Rough figures, taken from calculations and perturbed at random

[approximate HSE06] tetragonal SrTiO3 [I4/mcm], nearest-neighbour configuration of the O vacancy and an empty Sr lattice site (remark: sensitive to the host's soft mode; the perfect host can distort, which the reference lacks; the host may rearrange around v_Sr(0)): neutral-state association energy = 5.87 eV
[approximate HSE06] 4H-SiC [P63mc], complex of a vacant silicon site and interstitial hydrogen (remark: v_Si–H_i can rearrange into a lower defect; v_Si can rearrange into a lower defect): energy lowering upon pairing, v_Si(-1) + H_i(+1) → v_Si–H_i(0) = 3.58 eV